At the ML-r2SCAN level, the (10-12) surface of BaSbZn in P63/mmc shows a vacuum work function of 3.1 eV. According to ML-r2SCAN, the (110) Ca6La2Zn2IrRh surface in Pnma, no. 62 has a vacuum work function of 2.8 eV. According to ML-r2SCAN, the (001) Ta8Ti3W2 surface in P-1, no. 2 has a vacuum work function of 4.1 eV. According to ML-r2SCAN, the (10-11) Y10Si6B surface in P-31m, no. 162 has a vacuum work function of 3.0 eV. At the ML-r2SCAN level, the (10-11) YZrAs2 surface in R-3m, no. 166 shows a vacuum work function of 2.7 eV. According to ML-r2SCAN, the (110) ordered Rb0.4Na0.6TiO2 surface in I4mm, no. 107 has a vacuum work function of 2.1 eV. According to ML-r2SCAN, the (110) Mo3IrO surface in Cmcm, no. 63 has a vacuum work function of 4.4 eV. According to ML-r2SCAN, the (110) In4Ag3 surface in Immm, no. 71 has a vacuum work function of 4.1 eV. At the ML-r2SCAN level, the (112) Y5BS4 surface in I4/m, no. 87 shows a vacuum work function of 2.5 eV. At the ML-r2SCAN level, the (30-2) Zr8Ti5O4 surface in C2/m, no. 12 shows a vacuum work function of 3.6 eV. At the ML-r2SCAN level, the (101) ZnPtAl surface in Pnma, no. 62 shows a vacuum work function of 4.4 eV. According to ML-r2SCAN, the (101) surface of Y5Lu2Si2Se5 in Fmm2 has a vacuum work function of 3.0 eV. According to ML-PBEsol, the (0001) surface of W2SnGe in P63/mmc has a vacuum work function of 4.8 eV. According to ML-r2SCAN, the (100) FeCo4Ge8 surface in C2/m, no. 12 has a vacuum work function of 4.6 eV. According to ML-r2SCAN+rVV10, the (1-10) surface of Ta2Nb3NiB3S9 in P1 has a vacuum work function of 5.0 eV. At the ML-r2SCAN+rVV10 level, the (112) V4Zn5 surface in I4/mmm, no. 139 shows a vacuum work function of 4.1 eV.